However they are worded, all statements below give machine-learned estimates of the named method's results, not calculations or measurements. Some random noise has been added.

The estimated r2SCAN number for the best-site segregation energy (interface minus semiconductor interior) of an interstitial H atom at the plane of contact between Nb3Sn and Si(001) (remark: an idealized interface) is -1.1 eV.
In the estimated r2SCAN description of an extra F atom between lattice sites at the junction of Zn and Si(110) (remark: an idealized interface), the best-site segregation energy is -1.93 eV.
What does estimated HSE06 give for the pairwise binding energy of Ti substituting for Si and Ti substituting for Si in adjacent positions in the silicon lattice (remark: all defects neutral)? 2.0 eV.
At the estimated r2SCAN+rVV10 level, the relaxed interfacial work of separation for Ta(110) deposited over F at 5.8 atoms per nm² on rhombohedral trifluoride-type AlF3(10-10) (remark: this method failed a lab check: a work of adhesion's change between two substrates) is 0.9 J/m².
Entry for an overlayer of Pd(111) on ZrO2(111) (baddeleyite structure) with C impurities at 1.1e15 cm⁻² at the buried interface (remark: this method failed a lab check: a work of adhesion's change between two substrates): estimated r2SCAN+rVV10 relaxed separation work = about 0.99 J/m².
